## rhombohedral CeAg₂RbH₆ (R3, no. 146)
ML-DFT-HSE06 results
predicted band gap: 2.67 eV

## rhombohedral Ti₃Zn₄Ge₃O₁₆ (R32, no. 155)
ML-DFT-HSE06 results
predicted band gap: 4.53 eV

## trigonal Co₂Pb₂Cs₂S₇ (P-3m1, no. 164)
ML-DFT-HSE06 results
predicted band gap: 1.34 eV

## Nb2Cr2In2Bi8BSe22 (Amm2)
ML-DFT-HSE06 results
predicted band gap: 0.22 eV

## monoclinic ScBi₂Na₃S₆ (C2/m, no. 12)
ML-DFT-HSE06 results
predicted band gap: 2.61 eV

## hexagonal CuDy₂KO₄ (P6₃/mmc, no. 194)
ML-DFT-HSE06 results
remark: 4f levels left out
predicted band gap: 4.24 eV

## RbYP4O12 (C2/c)
ML-DFT-HSE06 results
predicted band gap: 7.57 eV

## orthorhombic Ba₂Ge₅N₈ (Pmn2₁, no. 31)
an ML model of an optimally tuned hybrid with spin-orbit coupling results
predicted band gap: 3.82 eV